{"formula": "triclinic C6H18As4N2Be", "sg": "#2", "xc": "ML-r2SCAN+rVV10", "CBM effective mass [m_0]": 1.6}
{"formula": "rhombohedral CaBiFeTiO6", "sg": "#146", "xc": "ML-r2SCAN+U", "CBM effective mass [m_0]": 11}
{"formula": "monoclinic CdPdO2", "sg": "#4", "xc": "ML-r2SCAN+rVV10", "CBM effective mass [m_0]": 0.8}
{"formula": "tetragonal SrYTe2F", "sg": "#129", "xc": "ML-r2SCAN meta-GGA", "CBM effective mass [m_0]": 0.3}
{"formula": "rhombohedral Tl2Ca(CO3)2", "sg": "#166", "xc": "ML-r2SCAN+rVV10", "CBM effective mass [m_0]": 0.8}
{"formula": "C28H34CdN6O10", "sg": "P-1", "xc": "ML-r2SCAN+rVV10", "CBM effective mass [m_0]": 10}
{"formula": "rhombohedral ZrZnAsN", "sg": "#166", "xc": "ML-r2SCAN meta-GGA", "CBM effective mass [m_0]": 0.7}
{"formula": "rhombohedral Na3WO3F3", "sg": "#146", "xc": "ML-r2SCAN meta-GGA", "CBM effective mass [m_0]": 4}
{"formula": "monoclinic Li2RhSbS4", "sg": "#10", "xc": "ML-r2SCAN meta-GGA", "CBM effective mass [m_0]": 0.5}
{"formula": "CdMg2WO6", "sg": "R3", "xc": "ML-r2SCAN meta-GGA", "CBM effective mass [m_0]": 2.3}
{"formula": "monoclinic C2H9MnNO7As2", "sg": "#9", "xc": "ML-r2SCAN+U+rVV10", "CBM effective mass [m_0]": 0.6}
{"formula": "monoclinic SrSnS3", "sg": "#15", "xc": "ML-r2SCAN meta-GGA", "CBM effective mass [m_0]": 0.6}
{"formula": "monoclinic YUO5", "sg": "#14", "xc": "ML-r2SCAN meta-GGA", "CBM effective mass [m_0]": 21}
{"formula": "RbBrCl4", "sg": "I4/mcm", "xc": "ML-r2SCAN+rVV10", "CBM effective mass [m_0]": 1.3}
{"formula": "monoclinic C14H26N2Se8", "sg": "#5", "xc": "ML-r2SCAN+rVV10", "CBM effective mass [m_0]": 2.3}
{"formula": "monoclinic Bi2Ge3S6", "sg": "#12", "xc": "ML-r2SCAN+rVV10", "CBM effective mass [m_0]": 0.3}
{"formula": "triclinic Li2ZnW2O8", "sg": "#2", "xc": "ML-r2SCAN meta-GGA", "CBM effective mass [m_0]": 3}
{"formula": "Cd2GeTe2F2", "sg": "P-4m2", "xc": "ML-r2SCAN meta-GGA", "CBM effective mass [m_0]": 0.3}
{"formula": "trigonal Sr5Pu3Sc5Ti2O30", "sg": "#163", "xc": "ML-r2SCAN+U", "CBM effective mass [m_0]": 32}
{"formula": "triclinic C14H14F2N2NiO10S2", "sg": "#2", "xc": "ML-r2SCAN+rVV10", "CBM effective mass [m_0]": 9}
{"formula": "monoclinic Y2MoCN2F7", "sg": "#10", "xc": "ML-r2SCAN meta-GGA", "CBM effective mass [m_0]": 7}
{"formula": "orthorhombic Rb2BrClF8", "sg": "#71", "xc": "ML-r2SCAN meta-GGA", "CBM effective mass [m_0]": 6}
{"formula": "trigonal Hg2MnBr6", "sg": "#162", "xc": "ML-r2SCAN+rVV10", "CBM effective mass [m_0]": 0.3}
{"formula": "monoclinic NaBe2Br11", "sg": "#6", "xc": "ML-r2SCAN+rVV10", "CBM effective mass [m_0]": 2.5}
{"formula": "monoclinic NbTe3Br", "sg": "#15", "xc": "ML-r2SCAN+rVV10", "CBM effective mass [m_0]": 0.9}
{"formula": "monoclinic RaAuF5", "sg": "#15", "xc": "ML-r2SCAN meta-GGA", "CBM effective mass [m_0]": 7}
{"formula": "orthorhombic NH4VO2(HAsO4)", "sg": "#29", "xc": "ML-r2SCAN+rVV10", "CBM effective mass [m_0]": 5}
{"formula": "monoclinic Mg2In2O5", "sg": "#15", "xc": "ML-r2SCAN meta-GGA", "CBM effective mass [m_0]": 0.3}
{"formula": "BaScO2F", "sg": "P4/mmm", "xc": "ML-r2SCAN meta-GGA", "CBM effective mass [m_0]": 0.8}
{"formula": "cubic KThRuH6", "sg": "#216", "xc": "ML-r2SCAN meta-GGA", "CBM effective mass [m_0]": 1.1}
{"formula": "C12H10MgO5S", "sg": "C2/c", "xc": "ML-r2SCAN+rVV10", "CBM effective mass [m_0]": 5}
{"formula": "triclinic Si14H19BF2O3", "sg": "#2", "xc": "ML-r2SCAN+rVV10", "CBM effective mass [m_0]": 2.7}